TiSb on diamond(001) by ML-r2SCAN with HSE06 band edges (remark: this method failed a lab check) → barrier height Φ_Bn 3.87 eV
La2Sn3Tl5 (Cmmm) by ML-HSE06 → estimated E_gap 0.00 eV
glassy calcium strontium hafnium oxide (Sr/(Ca+Sr+Hf) = 0.42, Hf/(Ca+Sr+Hf) = 0.12) by ML-r2SCAN+rVV10 (remark: a learned potential made the glass) → formation energy per atom (E_form) -3.11 eV atom⁻¹
glassy tin boron tantalum calcium oxide (B/(Sn+B+Ta+Ca) = 0.2, Ta/(Sn+B+Ta+Ca) = 0.17, Ca/(Sn+B+Ta+Ca) = 0.14) by ML-r2SCAN+rVV10 (remark: a learned potential made the glass) → formation energy per atom (E_form) -2.31 eV atom⁻¹
Cd2Si2SbP3 (P21) by ML-r2SCAN and r2SCAN+rVV10 → static relative permittivity 12.8
YAlO3/BaTi0.5Zr0.5O3 heterojunction grown on BiAlO3(001) by an ML model of a dielectric-dependent hybrid + spin-orbit coupling (remark: this method failed a lab check) → valence band offset ΔE_v (positive if lower in the second layer) -0.21 eV
Mg7CrO16 (P2/m) by ML-r2SCAN+U → bulk modulus B_0 123 GPa
BaH6NaRh (F-43m), (100) surface plane, from the bulk band edges by ML-HSE06 → E_vac − E_VBM 6.04 eV
Au(111) bonded to Al-ended aluminium diboride-type AlB2(10−14) by ML-r2SCAN+rVV10 (remark: this method failed a lab check) → ideal work of separation 2.42 J/m²
amorphous Ge55Sn13Se32 by ML-r2SCAN with HSE06's shift (remark: a learned potential made the glass; this method failed a lab check) → estimated optical gap E_opt from Tauc extrapolation 0.45 eV
MgB4(001) grown on CdCl2(0001) by ML-r2SCAN+rVV10 with HSE06 band edges → valence band offset ΔE_v (positive if lower in the substrate) 4.58 eV
Y2CoSb4 (Amm2) by ML-r2SCAN → E_f -0.74 eV atom⁻¹
Fe3GaTi2 (P63/mmc), neutral vacancy on the Ga sublattice (V_{Ga}), Ga-rich conditions by ML-r2SCAN → E_form 2.95 eV
Al12I5Br10N9 (R3) by ML-r2SCAN+U → electron effective mass m* 1.15 m0
amorphous Ga65Al19Au16 oxide by ML-r2SCAN+rVV10 (remark: a learned potential made the glass) → volumetric mass density 5.54 g/cc
AlMnNiO6Tl (R3) by ML-r2SCAN+rVV10 → shear modulus 103 GPa